Approximate values from a learned model

[ML-r2SCAN with HSE06 band edges] KNbTeO6 (P41), H at an interstitial site, growth conditions giving the lowest defect formation energy (remark: further charges may be stable): formation energy with Fermi level in mid gap = -0.22 eV
[an ML model of the study of a defect (r2SCAN, against HSE06's band edges, with one trapped carrier's self-interaction removed)] Al8SbAs7 (F-43m), Ta atom occupying an Al lattice site (remark: further charges may be stable): defect's formation energy in mid-gap, under the growth that favours it = 2.51 eV
[ML-r2SCAN with HSE06 band edges] MgZn3S4 (magnesium zinc sulfide) (I-42m), vanadium atom occupying a Mg lattice site, growth conditions giving the lowest defect formation energy (remark: further charges may be stable): formation energy with Fermi level in mid gap = 0.86 eV
[ML-r2SCAN with HSE06 band edges] CaSc2S4 (calcium scandium sulfide) (Pnma), As atom occupying a Sc lattice site, growth conditions giving the lowest defect formation energy (remark: further charges may be stable): formation energy with Fermi level in mid gap = 1.11 eV
[ML-r2SCAN with HSE06 band edges] SrLaMgTaO6 (Pc), H at an interstitial site, growth conditions giving the lowest defect formation energy (remark: further charges may be stable): formation energy with Fermi level in mid gap = 1.13 eV
[ML-r2SCAN with HSE06 band edges] Sr2MgTeO6 (C2/m), Dy atom occupying a Sr lattice site, growth conditions giving the lowest defect formation energy (remark: further charges may be stable): formation energy with Fermi level in mid gap = 0.52 eV
[an ML model of the study of a defect (r2SCAN, against HSE06's band edges, with one trapped carrier's self-interaction removed)] orthorhombic perovskite ZnGeO3, Al atom occupying a Ge lattice site (remark: further charges may be stable): defect's formation energy in mid-gap, under the growth that favours it = 0.58 eV
[ML-r2SCAN with HSE06 band edges] Ba2MgSi2O7 (C2/c), Cr atom occupying a Ba lattice site, growth conditions giving the lowest defect formation energy (remark: further charges may be stable): formation energy with Fermi level in mid gap = 2.02 eV
[ML-r2SCAN with HSE06 band edges] Ca2NiSnP2O10 (P-1), O vacancy, growth conditions giving the lowest defect formation energy (remark: further charges may be stable): formation energy with Fermi level in mid gap = 1.84 eV
[ML-r2SCAN+rVV10 with HSE06 band edges] Zn3CdIn8Ge4As16 (P-1), Sn atom occupying an In lattice site, growth conditions giving the lowest defect formation energy (remark: further charges may be stable): formation energy with Fermi level in mid gap = -0.08 eV
[an ML model of the study of a defect (r2SCAN+rVV10, against HSE06's band edges)] Cd3Se2S (Cc), As atom occupying a Se lattice site (remark: further charges may be stable): defect's formation energy in mid-gap, under the growth that favours it = 1.03 eV
[ML-r2SCAN with HSE06 band edges] Mg2Ge7O16 (P-4b2), Ge vacancy, growth conditions giving the lowest defect formation energy (remark: further charges may be stable): formation energy with Fermi level in mid gap = 5.84 eV